At the ML-DFT (r2SCAN) level, Sc2FeAl in P4/mmm shows a spin polarization P at the Fermi energy of -32 %.

According to ML-DFT (r2SCAN), CuBa(O2)2 in I41/amd has a spin polarization P at the Fermi energy of -27 %.